Approximate values from a learned model for real and hypothetical materials (not simulated directly)

Task: estimate the ML-r2SCAN result for Fe4 Lu1 Pd1 (No. 164).
Answer: phonon-limited resistivity at 300 K 25.6 μΩ cm

Task: estimate the ML-PBEsol + SOC result for Bi1 Ni1 Se1 (No. 198).
Answer: phonon-limited resistivity at 300 K 42.8 μΩ cm

Task: estimate the ML-r2SCAN result for PaTiIn2Te4 (P63mc).
Answer: phonon-limited resistivity at 300 K 193 μΩ cm

Q: What does ML-r2SCAN give for Fe3 Ga2 O12 Sc2 (No. 150)?
A: The phonon-limited resistivity at 300 K is 102 μΩ cm.

Q: What does ML-r2SCAN give for B2 F1 La1 Rh2 (No. 139)?
A: The phonon-limited resistivity at 300 K is 26.7 μΩ cm.

Task: estimate the ML-PBEsol result for ErFe4B (P6/mmm).
Answer: phonon-limited resistivity at 300 K 30.6 μΩ cm

Q: What does ML-PBEsol give for Mn3SiGe2 (P6/mmm)?
A: The phonon-limited resistivity at 300 K is 34.8 μΩ cm.

Task: estimate the ML-PBEsol result for Ba9Sr3S6O2 (P4/nmm).
Answer: phonon-limited resistivity at 300 K 51 μΩ cm

Task: estimate the ML-PBEsol result for InGe3N3 (Pm).
Answer: phonon-limited resistivity at 300 K 25.4 μΩ cm

Q: What does ML-PBEsol + SOC give for Ir1 Nb1 Zn1 (No. 216)?
A: The phonon-limited resistivity at 300 K is 62 μΩ cm.

Q: What does ML-r2SCAN give for In3NiSn4Pd3 (P4/nmm)?
A: The phonon-limited resistivity at 300 K is 14.0 μΩ cm.

Task: estimate the ML-r2SCAN result for C2 Ga1 In1 Ti4 (No. 187).
Answer: phonon-limited resistivity at 300 K 14.5 μΩ cm

Task: estimate the ML-r2SCAN result for N1 Sc6 Zn2 (No. 225).
Answer: phonon-limited resistivity at 300 K 88 μΩ cm

Q: What does ML-PBEsol + SOC give for Au3 Mn16 Ta12 W1 (No. 83)?
A: The phonon-limited resistivity at 300 K is 56 μΩ cm.

Q: What does ML-r2SCAN give for In5 Ti6 (No. 72)?
A: The phonon-limited resistivity at 300 K is 163 μΩ cm.

Task: estimate the ML-r2SCAN result for Ba6RhP (R-3).
Answer: phonon-limited resistivity at 300 K 102 μΩ cm

Task: estimate the ML-r2SCAN result for Ni1 Si1 Y1 (No. 194).
Answer: phonon-limited resistivity at 300 K 27.2 μΩ cm

Task: estimate the ML-r2SCAN result for Cu1 Si1 Sr1 (No. 194).
Answer: phonon-limited resistivity at 300 K 23.0 μΩ cm

Task: estimate the ML-r2SCAN result for Ca2NbAl (Cm).
Answer: phonon-limited resistivity at 300 K 57 μΩ cm

Q: What does ML-PBEsol give for Fe1 Sn6 W2 (No. 216)?
A: The phonon-limited resistivity at 300 K is 101 μΩ cm.

Q: What does ML-r2SCAN give for Ca1 Cu1 Sn2 (No. 63)?
A: The phonon-limited resistivity at 300 K is 23.9 μΩ cm.

Task: estimate the ML-r2SCAN result for Ag2 Mg1 Zn10 (No. 69).
Answer: phonon-limited resistivity at 300 K 11.0 μΩ cm

Task: estimate the ML-r2SCAN result for Ca2 Dy3 Pt4 (No. 14).
Answer: phonon-limited resistivity at 300 K 66 μΩ cm

Q: What does ML-r2SCAN give for W3Rh2Si4 (Imm2)?
A: The phonon-limited resistivity at 300 K is 65 μΩ cm.